Estimates, from a fitted model

For each compound: ML-estimated highest phonon frequency [cm⁻¹]; ML-estimated Debye temperature Θ_D [K]; ML-estimated nanoindentation hardness [GPa]
BSb$_3$SCl$_{16}$ 675 150 0.70
Rb2Hg3Se4 215 130 0.74
SrY2CuO5 689 450 8.0
TeRh$_3$F$_{13}$ 632 257 4.11
Sr9Ta2ZnB6O24 1326 392 6.4
ZrSn3Te6 179 166 1.07
In0.53Sb1.47Te3 161 156 0.64
Cs$_3$LiGaCl$_7$ 359 160 0.97
KTeSbC 1176 147 1.65
Ho3AlP4O16 1144 512 8.2
Mg$_{0.98}$Fe$_{0.02}$O 440 926 9.2
Na$_2$S$_{4.9}$Cr$_{0.1}$ 502 235 1.10
CeGeO$_4$ 760 438 9.5
K$_7$Mg$_5$H$_{17}$ 1220 496 1.77
NiB8H13C3O3 3156 415 3.04
BaLiAg 252 151 1.14
Tl$_7$Ga$_3$Te$_{12}$ 211 127 0.89
LuBr3 209 136 0.72
NdS6 506 228 1.70
SbBrO 554 173 1.28
Sr$_7$Sn$_4$BiBrO$_{16}$ 723 379 5.5
HfO$_6$ 1327 265 3.45
CaAlHGe 1210 388 4.11
K$_2$Cu(WO$_4$)$_2$ 981 286 5.2